{"formula": "Al3Co2Mn", "sg": "P-3m1, no. 164", "xc": "ML-DFT-r2SCAN", "estimated electronic band gap [eV]": 0.0}
{"formula": "Fe3Tc/a-HfO2 interface", "xc": "ML-DFT-r2SCAN", "remark": "a learned potential made the glass; this method failed a lab check", "WF_eff [eV]": 4.2}
{"formula": "TiN (100) deposited on YOF (0001)", "xc": "ML-r2SCAN+rVV10", "remark": "this method failed a lab check", "work of separation [J/m²]": 0.5}
{"formula": "cobalt monosulfide", "sg": "P42/m, no. 84", "case": "substitutional Fe impurity at the Co site (FeCo), growth conditions most conducive to defect formation", "xc": "ML-r2SCAN with HSE06 band edges", "remark": "further charges may be stable", "defect formation energy at mid-gap [eV]": 0.4}